Surrogate-model predictions

* α-quartz GeO2 (P3121), N on O's site next to interstitial Cu: ML-predicted HSE06 binding energy (positive if bound) for (N_O-Cu_i)^{0} formed from N_O^{-} + Cu_i^{+} 1.65 eV